A fitted model's guesses for possibly hypothetical materials (not calculations):

CuBiLi4O6 (C2); ML-r²SCAN; E(VB) − E(VB−1) in the spin channel of the valence-band maximum: 0.041 eV
C20H20Ba4CuN14 (P-1); ML-r²SCAN+rVV10; E(VB) − E(VB−1) in the spin channel of the valence-band maximum: 0.364 eV
MnCa2Br6 (C2/m); ML-r²SCAN+U+rVV10; E(VB) − E(VB−1) in the spin channel of the valence-band maximum: 0.038 eV
MgNiSnO9V2 (Pnma); ML-r²SCAN+U; E(VB) − E(VB−1) in the spin channel of the valence-band maximum: 0.001 eV
ZnEu2HgO5 (Pnma); ML-r²SCAN; E(VB) − E(VB−1) in the spin channel of the valence-band maximum: 0.002 eV
Pt2OsSr2Na7O12 (C2/m); ML-r²SCAN; E(VB) − E(VB−1) in the spin channel of the valence-band maximum: 0.056 eV
Cs2PbPuS4 (P2/m); ML-r²SCAN+rVV10; E(VB) − E(VB−1) in the spin channel of the valence-band maximum: 0.384 eV
MoN2F5 (Immm); ML-r²SCAN+U+rVV10; E(VB) − E(VB−1) in the spin channel of the valence-band maximum: 1.842 eV
C4H4Ni2O10V4Mg (Cmcm); ML-r²SCAN+rVV10; E(VB) − E(VB−1) in the spin channel of the valence-band maximum: 0.005 eV
Co(H2AsO2)3 (P4/mbm); ML-r²SCAN+rVV10; E(VB) − E(VB−1) in the spin channel of the valence-band maximum: 0.006 eV
Na3Hg2IrO6 (C2/m); ML-r²SCAN; E(VB) − E(VB−1) in the spin channel of the valence-band maximum: 0.258 eV
Co2BaF6 (P-31m); ML-r²SCAN+U; E(VB) − E(VB−1) in the spin channel of the valence-band maximum: 0.007 eV
NiLaSbO6 (P42nm); ML-r²SCAN+U; E(VB) − E(VB−1) in the spin channel of the valence-band maximum: 0.009 eV
W5Sr4CuBa10O30 (C2/m); ML-r²SCAN; E(VB) − E(VB−1) in the spin channel of the valence-band maximum: 0.573 eV
PuTlSe2 (P21/m); ML-r²SCAN+rVV10; E(VB) − E(VB−1) in the spin channel of the valence-band maximum: 0.123 eV
NpAu2Li2Se4 (C2/m); ML-r²SCAN; E(VB) − E(VB−1) in the spin channel of the valence-band maximum: 0.196 eV
AlCr2Ga3F18 (Cmc21); ML-r²SCAN+U; E(VB) − E(VB−1) in the spin channel of the valence-band maximum: 0.003 eV
Ba2CaFeNb2F14 (C2/c); ML-r²SCAN+U; E(VB) − E(VB−1) in the spin channel of the valence-band maximum: 0.000 eV
VCuLi2O4 (Fm-3m); ML-r²SCAN+U; E(VB) − E(VB−1) in the spin channel of the valence-band maximum: 0.001 eV
OsTl2Br2F4 (C2/m); ML-r²SCAN+rVV10; E(VB) − E(VB−1) in the spin channel of the valence-band maximum: 0.416 eV
ZnCuF5 (P21/c); ML-r²SCAN; E(VB) − E(VB−1) in the spin channel of the valence-band maximum: 0.002 eV
FeSrRbF6 (P-31m); ML-r²SCAN+U; E(VB) − E(VB−1) in the spin channel of the valence-band maximum: 0.002 eV
C6H12F2N4NiO2 (P21/c); ML-r²SCAN+rVV10; E(VB) − E(VB−1) in the spin channel of the valence-band maximum: 0.005 eV
TlSnIrF6 (C2); ML-r²SCAN; E(VB) − E(VB−1) in the spin channel of the valence-band maximum: 0.090 eV
VScMgO4 (C2/m); ML-r²SCAN+U; E(VB) − E(VB−1) in the spin channel of the valence-band maximum: 0.013 eV
SbCrCl6 (C2); ML-r²SCAN+U+rVV10; E(VB) − E(VB−1) in the spin channel of the valence-band maximum: 0.309 eV
inverse trirutile Mn2TeO6 (P42/mnm); ML-r²SCAN+U; E(VB) − E(VB−1) in the spin channel of the valence-band maximum: 0.012 eV
V2O2ClF (I4/m); ML-r²SCAN+U; E(VB) − E(VB−1) in the spin channel of the valence-band maximum: 0.007 eV
TiNiTeO6 (P-31c); ML-r²SCAN+U; E(VB) − E(VB−1) in the spin channel of the valence-band maximum: 0.003 eV
BaBe2MnBr8 (C2/m); ML-r²SCAN+U; E(VB) − E(VB−1) in the spin channel of the valence-band maximum: 0.045 eV
Cu2YCsOI4 (P2/m); ML-r²SCAN; E(VB) − E(VB−1) in the spin channel of the valence-band maximum: 0.023 eV
W5Zn4CuSr10O30 (C2/m); ML-r²SCAN; E(VB) − E(VB−1) in the spin channel of the valence-band maximum: 0.538 eV